Q: What does ML-r2SCAN+D3 give for amorphous Si10Se6S84 (remark: a learned potential made the glass)?
A: The formation energy E_f is -0.14 eV per atom.

Q: What does ML-r2SCAN with hybrid band edges give for amorphous Zr0.6Y0.4O1.8 on monolayer MoS2 (remark: a learned potential made the glass; this method failed a lab check)?
A: The CBO (insulator minus the semiconductor) is 2.69 eV.

Task: estimate the ML-r2SCAN+rVV10 with HSE06 band edges result for P63mc ZnO(11-20) on F-43m HoNiSb(110) (remark: 4f levels left out).
Answer: hole barrier from the film into the substrate -2.41 eV

Q: What does ML-r2SCAN+rVV10 with HSE06 band edges give for Bi(0001) on LaOBr(001) (matlockite structure)?
A: The electron injection barrier is 1.56 eV.